Neural-network predictions for materials that may not exist.

Q: What does ML-HSE06 + SOC give for the AlAs/In0.375Al0.625As0.75Sb0.25 heterojunction, coherently strained to (001)-oriented ZnSe (remark: this method failed a lab check)?
A: The ΔE_v (AlAs relative to In0.375Al0.625As0.75Sb0.25) is -0.84 eV.

Task: estimate the ML-HSE06 + SOC result for InAs0.5P0.5/InAs0.875P0.125 on AlP0.25Sb0.75(001) (remark: this method failed a lab check).
Answer: ΔE_v (InAs0.5P0.5 relative to InAs0.875P0.125) -0.19 eV

Task: estimate the ML-HSE06 + SOC result for the Si0.59375Ge0.375Sn0.03125/Hg0.1875Zn0.8125S0.75Te0.25 heterojunction, coherently strained to (001)-oriented Si0.5Ge0.5 (remark: this method failed a lab check).
Answer: ΔE_v (Si0.59375Ge0.375Sn0.03125 relative to Hg0.1875Zn0.8125S0.75Te0.25) 0.64 eV

Q: What does ML-HSE06 + SOC give for the ZnTe0.5S0.5/In0.0625Al0.8125Ga0.125As0.1875P0.8125 heterojunction, coherently strained to (110)-oriented Ge (remark: this method failed a lab check)?
A: The ΔE_v (ZnS0.5Te0.5 relative to In0.0625Al0.8125Ga0.125As0.1875P0.8125) is 0.20 eV.

Task: estimate the ML-HSE06 + SOC result for the Al0.6875In0.3125As/GaSb heterojunction, coherently strained to (110)-oriented InP (remark: this method failed a lab check).
Answer: ΔE_v (In0.3125Al0.6875As relative to GaSb) -1.20 eV

Task: estimate the ML-HSE06 + SOC result for Hg0.6875Cd0.3125S0.8125Se0.1875/In0.8125Ga0.1875As0.5625P0.4375 on InP(110) (remark: this method failed a lab check).
Answer: ΔE_v (Hg0.6875Cd0.3125S0.8125Se0.1875 relative to In0.8125Ga0.1875As0.5625P0.4375) -0.43 eV

Task: estimate the ML-HSE06 + SOC result for the Zn0.4375Cd0.125Mg0.4375S0.6875Te0.3125/GaSb0.6875As0.3125 heterojunction, coherently strained to (001)-oriented InP (remark: this method failed a lab check).
Answer: ΔE_v (Zn0.4375Cd0.125Mg0.4375S0.6875Te0.3125 relative to GaAs0.3125Sb0.6875) -1.41 eV

Task: estimate the ML-HSE06 + SOC result for the AlSb0.125P0.875/GaP0.1875As0.8125 heterojunction, coherently strained to (001)-oriented GaAs (remark: this method failed a lab check).
Answer: ΔE_v (AlP0.875Sb0.125 relative to GaAs0.8125P0.1875) -0.49 eV

Task: estimate the ML-HSE06 + SOC result for Zn0.25Cd0.75S0.5Se0.5/In0.5625Al0.4375As on InP(001) (remark: this method failed a lab check).
Answer: ΔE_v (Zn0.25Cd0.75S0.5Se0.5 relative to In0.5625Al0.4375As) -0.87 eV

Q: What does ML-HSE06 + SOC give for In0.8125Al0.1875As/In0.375Al0.625As on GaAs0.375Sb0.625(001) (remark: this method failed a lab check)?
A: The ΔE_v (In0.8125Al0.1875As relative to In0.375Al0.625As) is 0.19 eV.

Task: estimate the ML-HSE06 + SOC result for the Ge0.34375Si0.65625/Ge0.9375Si0.0625 heterojunction, coherently strained to (001)-oriented Si (remark: this method failed a lab check).
Answer: ΔE_v (Si0.65625Ge0.34375 relative to Si0.0625Ge0.9375) -0.63 eV

Task: estimate the ML-HSE06 + SOC result for the Ge0.875Si0.125/Al0.875In0.125As heterojunction, coherently strained to (001)-oriented Si0.625Ge0.375 (remark: this method failed a lab check).
Answer: ΔE_v (Si0.125Ge0.875 relative to In0.125Al0.875As) 0.94 eV